These calculated values have been blurred a little, so none is exact.

The shift of the electron barrier for substitutional As on Si site 4 (3 Ti and 3 Si neighbours) in plane 1 of the a-Ti0.50Si0.50/Si contact (wide sample 1), according to approximate r2SCAN (VASP, relaxed, force limit: 0.01), is about 0.01 eV.
System: a-Ti0.50(Si,Ge)0.50/Si0.5Ge0.5 (contact sample 2, dopant: As on Ge, plane 4, site 3, NN: 1 Ge, 3 Si); functional: approximate r2SCAN (VASP, unrelaxed, k points: 8); shift of the electron barrier: about -0.4 eV.
Modelling Sn_Ge in layer 1 of the a-Ti0.50(Si,Ge)0.50/Si0.5Ge0.5 interface (wide sample 5, site 4, neighbors: 2 Ti + 2 Si) with approximate r2SCAN (Ansatz, on VASP's structure), one finds that the shift of the electron barrier is about -0.17 eV.
Approximate HSE06 + SOC shift of the electron barrier for arsenic substituted for germanium on the film side of the interface between amorphous Ti0.50(Si,Ge)0.50 and the Si0.5Ge0.5 substrate (sample 3, site 3, surrounded by 5 Ti and 2 Ge): 0.19 eV.
For the shift of the electron barrier of S substituting for Si in atomic layer 1 of the interface between amorphous Ti0.50Si0.50 and Si (site 2, coordinated by 2 Ti and 3 Si, sample 13), approximate r2SCAN (Ansatz, on VASP's structure) yields -0.04 eV.
Evaluating the shift of the electron barrier for the indium dopant replacing silicon at site 2 of plane 1, next to 1 Ti, 3 Ge and 1 Si atoms, at the interface between Si0.5Ge0.5 and amorphous Ti0.33(Si,Ge)0.67 (sample 3) with approximate r2SCAN (VASP, relaxed, spin orbit: False) gives 0.30 eV.
The approximate r2SCAN (Ansatz, on VASP's structure) shift of the electron barrier for B for Ge in plane 2 (site 6, with 3 Ge and 1 Si as neighbours) at a contact of amorphous Ti0.50(Si,Ge)0.50 on Si0.5Ge0.5, wide sample 6 is about 0.31 eV.
This section concerns sample 4 of the Se-doped amorphous Ti0.50(Si,Ge)0.50 contact on Si0.5Ge0.5 (dopant replacing Si at film site 1, next to 4 Ti and 3 Si), whose shift of the electron barrier in approximate r2SCAN (VASP, relaxed, force limit: 0.015) is 0.11 eV.
The approximate r2SCAN (VASP, relaxed, spin orbit: False) number for the shift of the electron barrier of In_Ge at the a-Ti0.33(Si,Ge)0.67/Si0.5Ge0.5 interface (layer 1, site 3, neighbors: 2 Ti + 1 Ge + 2 Si, sample 3) is 0.3 eV.
Q: What is the approximate HSE06 + SOC shift of the electron barrier for the Al dopant occupying Si site 1 in layer 1 of an amorphous Ti0.50(Si,Ge)0.50 contact to Si0.5Ge0.5 (2 Ge and 2 Si nearest neighbors, sample 13)? A: about 0.2 eV.
Our approximate r2SCAN (VASP, unrelaxed) estimate of the shift of the electron barrier for Se for Si in plane 2 (site 2, with 4 Si as neighbours) at a contact of amorphous Ni0.50Si0.50 on Si, sample 4 is -0.75 eV.
Checked the approximate HSE06 + SOC shift of the electron barrier for substitutional P on Ge site 4 in atomic layer 3, with 4 Si as nearest neighbours, at an amorphous Ti0.50(Si,Ge)0.50 contact to Si0.5Ge0.5 (sample 2) and got -0.1 eV.
Note on S_Si in the film at the a-Ti0.50Si0.50/Si interface (wide sample 3, site 1, coordination: 2 Ti, 3 Si): shift of the electron barrier with approximate r2SCAN (VASP, unrelaxed) is -0.03 eV.
[approximate r2SCAN (VASP, relaxed, k points: 4)] The shift of the electron barrier for P_i in the a-Ti0.50(Si,Ge)0.50 layer of a contact to Si0.5Ge0.5 (site 1, coordination 1 Ti + 2 Ge + 4 Si, sample 14) is 0.0 eV.
